Estimated by a model fitted to DFT

Calculations on copper diffusing interstitially in diamond-cubic carbon (charge state +2) with ML-r2SCAN meta-GGA yield a migration barrier of 0.73 eV.
Calculations on titanium diffusing interstitially in tetragonal zirconia (charge state +2) with ML-predicted r2SCAN meta-GGA yield a migration barrier of 2.28 eV.
Calculations on lutetium diffusing interstitially in zinc-blende boron arsenide (charge state +1) with ML-estimated HSE06 hybrid DFT yield a migration barrier of 2.46 eV.
Calculations on Re migration by the interstitial mechanism in HfO2 (P21/c) (monoclinic, charge 0) with ML-predicted HSE06 hybrid DFT yield a migration barrier of 2.72 eV.
Calculations on V_O-mediated Se_O diffusion in rutile germanium dioxide (charge state +2) with estimated HSE06 hybrid DFT yield a migration barrier of 2.89 eV.
With estimated r2SCAN meta-GGA, we obtain for hafnium diffusing interstitially in β-silicon nitride (charge state +4) a migration barrier of 0.7 eV.
Calculations on V_C-mediated Sn_C diffusion in 4H-silicon carbide (charge state +2) with ML-r2SCAN meta-GGA yield a migration barrier of 6.8 eV.
Calculations on As migration by the vacancy mechanism in CoSi2 (Fm-3m) (fluorite-type, on Si's site, paired with a vacancy of Si) with ML-predicted r2SCAN meta-GGA yield a migration barrier of 1.9 eV.
Calculations on phosphorus diffusing interstitially in diamond-cubic germanium (charge state +3) with ML-estimated r2SCAN meta-GGA yield a migration barrier of 1.22 eV.
With ML-predicted HSE06 hybrid DFT, we obtain for bromine diffusing interstitially in rhombohedral yttrium oxyfluoride (charge state -1) a migration barrier of 1.17 eV.
Calculations on V_O-mediated Se_O diffusion in corundum alumina (charge state -2) with ML-estimated HSE06 hybrid DFT yield a migration barrier of 5.46 eV.
With ML-predicted r2SCAN meta-GGA, we obtain for beryllium diffusing interstitially in zinc-blende cadmium telluride (charge state +2) a migration barrier of 0.66 eV.
Calculations on V_O-mediated Se_O diffusion in β-gallium oxide (charge state +2) with ML-predicted r2SCAN meta-GGA yield a migration barrier of 2.38 eV.
With surrogate HSE06 hybrid DFT, we obtain for phosphorus diffusing interstitially in bixbyite yttrium oxide (charge state -1) a migration barrier of 1.43 eV.
Calculations on arsenic diffusing interstitially in diamond-cubic silicon (charge state 0) with estimated r2SCAN meta-GGA yield a migration barrier of 0.3 eV.
Calculations on Pd migration by the interstitial mechanism in HfSiO4 (I41/amd) (zircon-type, charge +4) with ML-r2SCAN meta-GGA yield a migration barrier of 1.27 eV.